At the ML-r²SCAN level, double perovskite OsPr2LiO6 (at 300 K) shows a phonon frequency at which cumulative κ_lat reaches 90% of the total of 122 1/cm.